Surrogate-model predictions for materials that may not exist (not simulated directly)

[ML-r2SCAN on a learned potential's paths] body-centered cubic vanadium metal, migration of the vanadium vacancy, path: the easiest: barrier height for migration = 0.50 eV
[ML-r2SCAN+rVV10] H16C14N5ClO5 in P-1: hole effective mass = 9.7 mₑ
[ML-DFT (PBEsol)] titanium nitride Ti3N2 in P-3m1, no. 164: ρ(300 K) = 33.0 μΩ·cm
[ML-HSE06+SOC] In0.6875Ga0.3125As/In0.6875Al0.125Ga0.1875As on GaSb(110) (remark: this method failed a lab check): CBO (In0.6875Al0.125Ga0.1875As relative to In0.6875Ga0.3125As) = 0.15 eV
[ML-r2SCAN with HSE06's shift] amorphous boron lanthanum silicon oxide (B0.57La0.37Si0.06O1.53) (remark: a learned potential made the glass; this method failed a lab check): predicted Tauc-plot optical bandgap = 6.43 eV
[ML-DFT (r2SCAN)] tungsten cobalt phosphide WCoP8 in P-31c, no. 163: plasma frequency = 2.14 eV
[ML-HSE06+SOC] calcium tin bismuth sulfide Ca3Sn2Bi2S12 in P-1, no. 2: hole effective mass = 1.89 mₑ
[an ML model of the study of adsorption in HSE06 (starting from r2SCAN's structures)] Dy9Al4Fe2Co10Sn6(01-15) surface in R-3m, no. 166: HSE06 ΔE_ads(H) = -1.10 eV